Machine-learning estimates, not calculations

Task: estimate the ML-predicted HSE06 result for a nearest-neighbor pair of a potassium atom at an interstitial site and a vacancy on the silicon site in zinc-blende SiGe (an ordered alloy).
Answer: association energy for v_Si(-1) + K_i(+1) → v_Si–K_i(0) 0.87 eV

Task: estimate the ML-predicted HSE06 result for Ga on In's site next to Sb on In's site in bixbyite In2O3 (Ia-3).
Answer: binding energy (positive if they attract) (Fermi level at mid-gap) 0.07 eV

Q: What does ML-estimated HSE06 give for a nearest-neighbor pair of a V_Ga vacancy and a S_N substitution in hexagonal GaN?
A: The binding energy (positive if they attract) (S_N(+1) + v_Ga(-1) → S_N–v_Ga(0)) is 2.24 eV.

Task: estimate the ML-predicted HSE06 result for a nearest-neighbor pair of a Fe atom at an interstitial site and Zn at an Al site in θ-Al2O3.
Answer: association energy for Zn_Al(-1) + Fe_i(+2) → Zn_Al–Fe_i(+1) 1.59 eV

Task: estimate the ML-HSE06 result for the Al_C-Ge_Si complex in 4H-SiC (P63mc).
Answer: binding energy (attraction positive) for Al_C(+1) + Ge_Si(0) → Al_C–Ge_Si(+1) 0.21 eV

Q: What does surrogate HSE06 give for a defect pair of a substitutional N impurity at the O site and vanadium in an interstitial position in MgO?
A: The association energy for neutral pair from neutral constituents (positive if bound) is 4.24 eV.

Q: What does ML-HSE06 give for a complex of a single W atom replacing Ca and Cl at an interstitial site at nearest-neighbour separation in fluorite CaF2?
A: The binding energy (attraction positive) for W_Ca(+2) + Cl_i(-1) → W_Ca–Cl_i(+1) is 2.04 eV.

Task: estimate the ML-predicted HSE06 result for Cd on Hf's site next to S on O's site in monoclinic HfO2 (P21/c).
Answer: fixed-charge binding energy for Cd_Hf(0) + S_O(+4) → Cd_Hf–S_O(+4) 3.91 eV

Q: What does ML-HSE06 give for an extra Cu atom between lattice sites as a nearest neighbour of Sb on the Sn sublattice in cassiterite (SnO2)?
A: The neutral binding energy is -0.29 eV.

Task: estimate the estimated HSE06 result for Cl on O's site next to Ge on Y's site in bixbyite Y2O3.
Answer: binding energy in the neutral charge state 3.25 eV

Q: What does surrogate HSE06 give for Ga at a site normally held by Zr paired with W occupying one Zr site at nearest-neighbour distance in monoclinic ZrO2?
A: The pair binding energy at total charge -3 is 0.01 eV.

Task: estimate the ML-estimated HSE06 result for the Se_S-Cu_i pair in bulk 2H-MoS2.
Answer: fixed-charge binding energy (q = -1) 0.02 eV

Q: What does surrogate HSE06 give for Y substituting for Ga directly beside Mg on the Zn sublattice in InGaZnO4 (P2/m) (an ordered alloy)?
A: The complex binding energy for total charge +1 is 0.02 eV.

Q: What does estimated HSE06 give for one Sc atom in place of a host Al atom and the Ga_N substitutional defect on neighbouring sites in 2H-AlN?
A: The binding energy of the neutral pair is 0.28 eV.

Task: estimate the estimated HSE06 result for the O_N-Fe_i complex in β-Si3N4 (P63/m).
Answer: equilibrium binding energy at the valence band's top -1.44 eV

Task: estimate the ML-HSE06 result for interstitial H next to interstitial Li in wurtzite ZnO (P63mc).
Answer: pair binding energy (H_i(+1) + Li_i(+1) + 2 e⁻ → H_i–Li_i(0)) -0.32 eV

Task: estimate the estimated HSE06 result for the B_Ga-C_O pair in monoclinic Ga2O3.
Answer: binding energy (positive if they attract) (B_Ga(+1) + C_O(+4) → B_Ga–C_O(+5)) 1.55 eV

Task: estimate the ML-HSE06 result for the nearest-neighbour pair of an empty Si lattice site and Sn on the Si sublattice in α-quartz SiO2.
Answer: Fermi-level-dependent binding energy at the valence band's top 2.55 eV

Q: What does ML-estimated HSE06 give for a single Cl interstitial directly beside the Be_Ge substitutional defect in alpha-quartz GeO2?
A: The binding energy for Be_Ge(0) + Cl_i(+1) → Be_Ge–Cl_i(+1) is 1.77 eV.

Task: estimate the estimated HSE06 result for the Hf_Ga-Cr_i complex in zinc-blende GaAs (F-43m).
Answer: fixed-charge binding energy (q = +2) -0.11 eV

Q: What does ML-predicted HSE06 give for a nearest-neighbor pair of an extra, interstitial lithium atom and a F_O substitution in tetragonal SrTiO3?
A: The binding energy for E_F pinned at the host's own trapped hole's level is -0.13 eV.

Q: What does estimated HSE06 give for As substituting for Hf paired with one Fe atom in an interstitial position at nearest-neighbour distance in HfZrO4 (Pc) (an ordered alloy)?
A: The neutral complex dissociation energy is 1.52 eV.

Task: estimate the estimated HSE06 result for a nearest-neighbor pair of a Cr interstitial and a Cl atom at an interstitial site in diamond cubic Si.
Answer: binding energy (Fermi level at the valence band's top) 0.14 eV

Q: What does estimated HSE06 give for As on B's site next to C on B's site in bulk hexagonal BN?
A: The binding energy (positive if they attract) (between neutral defects) is 0.42 eV.

Q: What does ML-predicted HSE06 give for a complex of zirconium replacing a zinc atom and interstitial sodium in zinc-blende ZnS?
A: The binding energy (Fermi level at the valence band's top) is -0.82 eV.

Q: What does surrogate HSE06 give for Zn on Si's site next to Zr on Si's site in hafnon, HfSiO4?
A: The energy released by the reaction Zn_Si(-1) + Zr_Si(0) → Zn_Si–Zr_Si(-1) is 0.2 eV.

Q: What does estimated HSE06 give for a Cd atom occupying an In site paired with substitutional Fe on the In sublattice in zinc-blende InP?
A: The energy gain upon Cd_In(-1) + Fe_In(-1) → Cd_In–Fe_In(-2) is -0.31 eV.

Task: estimate the ML-HSE06 result for the Te_C substitutional defect and an extra C atom between lattice sites on neighbouring sites in diamond.
Answer: energy lowering upon pairing, Te_C(+1) + C_i(0) → Te_C–C_i(+1) 3.62 eV

Q: What does ML-estimated HSE06 give for the P_Ga-In_i complex in In0.5Ga0.5As, with In and Ga in alternate (001) planes (the real alloy is mostly random)?
A: The pair binding energy at total charge +1 is 1.04 eV.

Q: What does ML-HSE06 give for interstitial Mn beside an extra, interstitial Li atom in anatase TiO2 (I41/amd)?
A: The fixed-charge binding energy for Li_i(+1) + Mn_i(+5) → Li_i–Mn_i(+6) is -0.24 eV.

Q: What does ML-estimated HSE06 give for a Co_i interstitial next to an extra, interstitial Cu atom in zinc-blende GaP?
A: The energy lowering upon pairing, Co_i(+1) + Cu_i(-1) → Co_i–Cu_i(0) is 0.97 eV.